None of the values below was calculated or measured; each is a machine-learned estimate of what the named method would yield. Some random noise has been added.

Estimated r2SCAN predicts the work of separation after relaxation for ZnTiO3 (0001) coated with Cu (111), with 9.0 atoms/nm² of O at the boundary (remark: not checked against measurements) to be 0.9 J/m2.
The predicted defect-pair binding energy (all species neutral, positive for attraction) for Re on the Mo sublattice directly beside a single Fe atom replacing Mo in ML MoS2, using estimated HSE06, is about 1.0 eV.
Q: What is the estimated r2SCAN impurity-modified work of separation for the Cu (001)/Pd2Si (11-21) stack with Cl at an areal density of 14.1 nm^-2 between the layers (remark: not checked against measurements)? A: about 1.6 J/m2.
With the estimated HSE06 functional, the binding energy (positive if they attract) (between neutral defects) for the (Ca_Si + P_Si) complex in diamond cubic elemental silicon (#227) works out to 2.0 eV.
The estimated HSE06 functional places the binding energy for neutral pair from neutral constituents (positive if bound) for interstitial Pt next to interstitial Zr in ceria (CeO2) (Fm-3m) at 0.30 eV.
For interstitial Pd trapped by the dopant-decorated vacancy Al2V in diamond cubic Si (Fd-3m) (remark: all defects neutral), we find the estimated HSE06 interstitial-to-cluster binding energy to be about 3.2 eV.
With exchange and correlation described by estimated HSE06, the binding energy (separated minus paired, all defects neutral) for a single Hf atom replacing Mo directly beside an extra vanadium atom on the monolayer in ML MoSe2 is about 1.17 eV.
The binding energy (positive if they attract) (between neutral defects) obtained with estimated HSE06 for the Pd-Mg pair (Pd_Ge–Mg_Ge) in α-germanium is about 1.05 eV.
As for P replacing O paired with an interstitial Cr atom in hexagonal La2O3 (P-3m1, No. 164), the binding energy E_b (positive if bound) for neutral pair from neutral constituents with estimated HSE06 comes out at about 4.3 eV.
Checked the estimated r2SCAN+rVV10 work of adhesion (energy per area to part the interface into relaxed surfaces, leaving the impurity where the energy is lower) for Al3Sc (111) in contact with CaF2 (111) across an interface containing 0.58 ML of N (remark: this method failed a lab check: a work of adhesion's change between two substrates) and got 1.0 J/m2.
If estimated r2SCAN is used for the interface between Pd (001) and polar orthorhombic hafnia-type ZrO2 (110) containing 2.7 P atoms per square nanometre (remark: not checked against measurements), the resulting relaxed work of adhesion is about 1.0 J/m2.
The estimated r2SCAN prediction for the segregation energy of the ScNi5/SiGe (110) interface with an extra Pt atom between lattice sites (remark: an idealized interface) is about -1.9 eV.
Modelling a Se_O-Y_La pair in rhombohedral perovskite LaAlO3 with estimated HSE06, one finds that the E_bind for neutral pair from neutral constituents (isolated defects minus complex) is about 1.4 eV.
For the complex formed by a Br-on-O substitution and a P-on-Sn substitution in tetragonal SnO, we find the estimated HSE06 E_bind (neutral defects, energy released on pairing) to be 0.7 eV.
The entry for the RuAl (110)/SrHfO3 (001) interface after the addition of 1.1e15 S atoms per square centimetre (remark: not checked against measurements) records the estimated r2SCAN relaxed work of separation (cost per unit area of detaching the film, with the impurity on the more favourable face) as 0.0 J/m2.
